Properties predicted by machine learning for materials that may not exist (not calculations).

- ordered ScSiTe₁.₅S₁.₅ (P1): ML-r2SCAN+rVV10 mh* 0.99 m_e